Values estimated by a neural network for known or invented materials (not first-principles results).

According to ML-DFT-r2SCAN, Ti15CrMo3AsP9 in Pnma has a logarithmic derivative of the magnetic moment with respect to volume of 4.94.

According to ML-DFT-r2SCAN, VNi9Ga2 in P4/mmm has a logarithmic derivative of the magnetic moment with respect to volume of 2.08.